{"compound": "V3B2", "space_group": "P4/mbm", "system": "(110) surface", "method": "ML-r2SCAN meta-GGA", "surface energy [J/m²]": 3.75}